# Output of a DFT surrogate for known or invented materials

crystal	symmetry	system	functional	remark	result
C2/m NbTe2(10-1) on F-43m AlAs(110)	-	-	ML-r2SCAN+rVV10	this method failed a lab check	W_sep 0.28 J/m²
Sr0.5Pb0.5HfO3/AgTaO3 interface on Ba0.5Pb0.5TiO3(001)	-	-	an ML model of a dielectric-dependent hybrid + SOC	this method failed a lab check	conduction band step from Sr0.5Pb0.5HfO3 to AgTaO3 -1.01 eV
ScZr6Co2	Immm	-	ML-DFT-r2SCAN	-	intrinsic resistivity at 300 K 180 μΩ·cm
SrSn8P5 (strontium tin phosphide)	P4/ncc	(100)-oriented surface	ML-r2SCAN+rVV10	-	surface formation energy 0.56 J/m²
La-Ag-In compound LaAg6In6	Immm	-	ML-DFT-r2SCAN	-	plasma frequency ω_p 4.71 eV
NiSi2 contact on diamond(001)	-	-	ML-DFT-r2SCAN	-	γ_int 3.39 J/m²
Ni4B3 contact on BAs(001)	-	-	ML-DFT-r2SCAN	-	γ_int 1.37 J/m²
Ac3YS6 (actinium yttrium sulfide)	R-3	-	ML-HSE06, on the structure from r2SCAN	-	optical permittivity ε_opt 4.70
NaAlSnSbP	R3m	-	ML-r2SCAN and r2SCAN+rVV10	-	optical permittivity ε_opt 10.6
Ga2SnGeS6	Fdd2	-	ML-DFT-r2SCAN	-	electronic dielectric permittivity ε_el (r2SCAN meta-GGA) 6.05
PbI2(0001) [4H polytype]/Mg4Nb2O9(0001)	-	-	ML-r2SCAN+rVV10	this method failed a lab check	W_sep 0.31 J/m²
Mg2Ni3O8 (magnesium nickel oxide)	C2/m	(100)-oriented surface, from the bulk band edges	ML-r2SCAN+U	-	ionization potential (IP) 7.93 eV
Mo(110) bonded to VSi2(11−21)	-	-	ML-r2SCAN+rVV10	this method failed a lab check	W_sep 4.57 J/m²
YWN3	R3c	-	ML-DFT-r2SCAN	-	hole effective mass 1.45 mₑ
Al-Co-Ir-Pb compound Al3Co4Ir28Pb21	C2/c	(110)-oriented surface	ML-DFT-r2SCAN	-	workfunction 4.26 eV
Ti5Pt4Al	P4/mmm	-	ML-DFT-r2SCAN	-	predicted E_gap 0.00 eV
Sr2S3 (strontium sulfide)	Pnma	interstitial sulfur (S_i) diffusion, path: the easiest	ML-HSE06 on a learned potential's paths	-	migration barrier E_m 0.66 eV
SrZnSiO4	Cm	-	ML-DFT-r2SCAN	-	predicted E_gap 4.07 eV
Ho8Co6Se5S9	P2_1	-	ML-DFT-r2SCAN	-	B_0 80 GPa
C12H14N2O2S2	P-1	sulfur vacancy migration, ion charge: 1, path: the easiest	ML-HSE06 on a learned potential's paths	-	migration barrier E_m 0.93 eV
Mg2Ge2AsP3	C2	magnesium-site vacancy (VMg), in the growth that favours it most	ML-r2SCAN with HSE06 band edges	further charges may be stable	defect formation energy at mid-gap 2.13 eV
Zn4GeS5	P3m1	temperature: 300	ML-r2SCAN+rVV10	-	Tr(κ_L)/3 of the isotopically pure material at room temperature (BTE, r2SCAN functional) 8.3 W m⁻¹ K⁻¹
P2O3	P2_1/c	-	ML-r2SCAN+rVV10	-	static ε_r 5.45
InGaSb2(100) [zincblende (110)]/RuSe2(100), fit 2	-	-	ML-r2SCAN+rVV10 with HSE06 band edges	-	valence band step from RuSe2 to InGaSb2 1.10 eV
Rb3V2WBr2Cl11	C2/m	-	ML-r2SCAN+U+rVV10	-	electron band mass 6.7 mₑ
BaMgAs2 (barium magnesium arsenide)	P-62m	-	ML-DFT-HSE06	-	predicted E_gap 0.17 eV
Sc-Pd-Au compound ScPd2Au	Pmmn	Sc/Au site exchange, charge: 0	ML-DFT-r2SCAN	-	ΔE for site exchange of a nearby atom pair 1.55 eV
I4/mmm SrGa4(101) on P63/mmc BN(0001)	-	-	ML-r2SCAN+rVV10	this method failed a lab check	W_sep 0.34 J/m²
Li2La15Nb3P20	P-1	-	ML-DFT-PBEsol	-	predicted E_gap 0.00 eV
CuCl(110)/GaAs(100)	-	-	ML-r2SCAN+rVV10 with HSE06 band edges	-	valence band step from GaAs to CuCl -0.63 eV
Br3S3F3	R-3	-	ML-DFT-r2SCAN	-	electronic dielectric permittivity ε_el (r2SCAN meta-GGA) 3.92
Bi2Sn3As2S4	R-3m	-	ML-DFT-HSE06	-	predicted E_gap 0.00 eV